Estimates for ideal, clean interfaces

crystal  functional  remark  work of separation [J/m²]
CoSn(0001)/SrGa4(112) interface  estimated r2SCAN+rVV10  -  2.38
Mo2C(111)/Ni3B(001) interface  estimated r2SCAN+rVV10  -  4.71
I41/amd Sn(110) on Pnma NiSi(011)  estimated r2SCAN+rVV10  -  1.76
W2C(010)/PtIn2(111) interface  estimated r2SCAN+rVV10  -  2.68
Ti2O(10-10)/Ra(100) interface  estimated r2SCAN+rVV10  -  1.41
LaS(100)/TaO2(100) interface  estimated r2SCAN+rVV10  -  1.17
R-3m NiCl2(0001) on P-3m1 Nd2O3(0001)  estimated r2SCAN+rVV10  -  0.29
CuInS2(110)/ZrSe3(001) interface  estimated r2SCAN+rVV10  -  0.43
YNi2(110)/ZrRh3(111) interface  estimated r2SCAN+rVV10  -  4.16
PtSe2(0001)/Ac2O3(0001) interface  estimated r2SCAN+rVV10  this method failed a lab check: work of separation  0.84
BaMg2P2(10-11)/InGaN2(110) [wurtzite (10-10)] interface  estimated r2SCAN+rVV10  -  1.33
ScB2(10-11)/TaB(001) interface  estimated r2SCAN+rVV10  -  6.57
P63/mmc Ti3SiC2(0001) on P63/mcm Ti5Si3(10-10)  estimated r2SCAN+rVV10  -  4.44
FeNi3(100)/Re(10-11) interface  estimated r2SCAN+rVV10  -  5.98
P63/mmc Zr(0001) on P63mc BeO(11-20)  estimated r2SCAN+rVV10  this method failed a lab check: work of separation  1.21
TaN(10−11) (ε-TaN type) covered by TiAl(101)  estimated r2SCAN+rVV10  this method has passed no lab check, and failed one on pairs that react  3.47